ML estimates for materials that may not exist

an ML model of a learned potential run on tantalum silicon oxynitride glass (Ta0.66Si0.34O1.34N0.66) finished: density = 5.93 g/cm³
ML-r2SCAN+rVV10 run on ML ZrS3 in contact with Nb2CS2 finished: rigid work of separation = 0.29 J/m²
ML-r2SCAN+rVV10 run on Li2MgSnTe4 in Pmn21, (010) surface finished: valence band maximum below the vacuum level = 5.58 eV
an ML model of the study of adsorption in HSE06 (starting from r2SCAN's structures) run on Rb3Al7O12 in C2, (001) surface finished: DFT-HSE06 adsorption energy of atomic hydrogen = 0.04 eV
ML-HSE06 with spin–orbit coupling run on AlxGa1−xAs (x = 0.75)/In0.375Al0.625As0.5P0.5 heterojunction grown on InP(001) (remark: this method failed a lab check) finished: ΔEc (In0.375Al0.625As0.5P0.5 relative to Al0.75Ga0.25As) = -0.01 eV
ML-r2SCAN+rVV10 run on LiZnAlS3 in Cc finished: estimated VBM–CBM gap = 3.88 eV
ML-r2SCAN+rVV10 run on KTaO3(110) (cubic perovskite type)/In(101) interface (remark: this method failed a lab check) finished: W_sep = 0.51 J/m²
ML-r2SCAN run on largely disordered LuTi deposited on ZrO2 (remark: a learned potential made the glass; this method failed a lab check) finished: effective work function = 3.51 eV